Estimated by a model fitted to DFT

| Crystal | Functional | Remark | W_sep [J/m^2] |
|---|---|---|---|
| cubic Pd3Sn(100) grown on cubic LaRh2(111) | ML-predicted r2SCAN+rVV10 | - | 3.15 |
| fcc Pt(110) grown on hexagonal Mg(0001) | ML-predicted r2SCAN+rVV10 | - | 4.3 |
| Fm-3m PtIn2(110) on Cmcm BaPdS2(110) | ML-predicted r2SCAN+rVV10 | this method failed a lab check: work of separation | 0.71 |
| Pm-3m BaMoO3(100) on Pna21 ZnCl2(010) | ML-predicted r2SCAN+rVV10 | this method failed a lab check: work of separation | 0.94 |